Estimates, from a fitted model

For each compound: ML-estimated enthalpy of formation from the elements [eV/at.]; ML-estimated Debye temperature [K]; ML-estimated volume per atom [Å³]; ML-estimated bulk modulus [GPa]; ML-estimated highest phonon frequency [cm⁻¹]
NaH$_{2}$ClO = -1.46 328 13.7 23 2500
LiS$_{2}$ = -0.75 381 17.8 35 520
InPt = -0.55 234 19.3 140 180
Na2S4W = -0.93 192 24 19 480
Ba$_{2}$GeO$_{4}$ = -2.83 315 17.0 74 770
AlNi$_{2}$ = -0.49 439 11.6 170 360
TiSn = -0.43 321 20 100 270
Ba$_{5}$Ga$_{9}$ = -0.48 223 29 38 190
Cu$_{1.81}$Zn$_{0.19}$S = -0.30 266 15.6 90 350
SrFe = 0.18 172 32 23 240
Hf$_{3}$Cd$_{11}$ = -0.10 211 21 79 160
MgPt = -0.80 297 15.4 130 250
K$_{10}$Re$_{2}$Ni$_{3}$Br$_{24}$ = -1.33 143 31 15 260
triclinic Li$_{5}$As$_{3}$O$_{10}$ [P-1] = -1.98 450 11.7 53 950
K$_{2}$NiSe$_{2}$ = -0.95 191 28 25 290
monoclinic Mg$_{5}$Si$_{2}$ [C2/c] = -0.17 526 21 53 300
Ga$_{2}$C$_{2}$O$_{7}$ = -1.82 528 10.1 90 1600
CuMn = -0.02 359 13.3 100 230
Ba$_{3.76}$Eu$_{0.24}$As$_{2.6}$ = -1.27 166 36 35 170
Co$_{2}$MoTi$_{4}$ = -0.25 371 14.7 160 320
Lu$_{5}$Sn$_{3}$ = -0.75 232 26 72 190
LiFe$_{2}$F$_{7}$ = -2.67 430 11.6 52 670
Tb$_{2}$Re$_{2}$Se$_{7}$ = -1.06 226 22 73 260
ZnAg$_{2}$ = -0.05 220 16.1 100 170